## SrPtTeO₆ (P3̄1c, No. 163)
ML-r2SCAN shifted to the HSE06 gap results
Abbe's number: 27.3

## Na₂CeBiS₄ (P2/m, No. 10)
ML-r2SCAN meta-GGA results
energy separation to the next conduction band of the same spin: 0.20 eV

## KNa₂I₃ (Immm, No. 71)
ML-r2SCAN+rVV10 results
electron effective mass along c: 0.30 m₀

## PdAuZnAl (F4̄3m, No. 216)
ML-r2SCAN meta-GGA results
formation energy with SOC: -0.53 eV atom⁻¹

## Co₁₃IrPtRh₄ (P3, No. 143)
ML-r2SCAN meta-GGA results
paramagnetic Curie–Weiss temperature: 1479 K

## Sm2BeGa2O7 (P-421m)
ML-r2SCAN meta-GGA results
atomization energy per atom with SOC: 6.06 eV atom⁻¹

## I4/mmm Sr4As2O(001) on I-42m Cu2CdSiTe4(001)
ML-r2SCAN+rVV10 results
shortest interatomic distance across the interface: 2.33 angstrom

## Y₃ScGa₆Co₃Ru (Pm, No. 6)
ML-r2SCAN meta-GGA results
hyperbolic bandwidth: 0.000 eV

## Sc3PSe2 (C2/m)
ML-r2SCAN meta-GGA results
volume-normalised absorption cross-section of a small spherical particle in water over 400–700 nm: 13.7 μm²/μm³

## LiMnPaS₄ (Imma, No. 74)
ML-r2SCAN meta-GGA results
highest polar longitudinal optical phonon frequency: 394 cm^-1

## YSnZn (Cmcm)
ML-r2SCAN meta-GGA results
electrical resistivity times electron mean free path (ρ·λ) for transport along the best axis: 15.6 ×10⁻¹⁶ Ω m²

## Rb₂Ba₂NpO₆ (C2/m, No. 12), temp. 300 K
ML-r2SCAN meta-GGA results
percent of heat-carrying phonon scattering due to four-phonon processes: 10.7

## HfPtSn (F4̄3m, No. 216), temp. 300 K
ML-r2SCAN meta-GGA results
frequency at 50% cumulative lattice thermal conductivity: 65.0 cm^-1

## K₆Li₄Zn₅H₁₀O₅ (Cm, No. 8)
ML-DD-r2SCANH with spin-orbit coupling results
energy by which the lowest direct gap exceeds the band gap with the DD-r2SCANH functional: 0.048 eV

## Ag₃Al (I4/mmm, No. 139)
ML-r2SCAN meta-GGA results
ratio of bulk to shear moduli (K/G): 4.21

## AgCuCdSiTe₄ (I4̄, No. 82)
ML-r2SCAN meta-GGA results
effective mass of the hole polaron: 0.41 m₀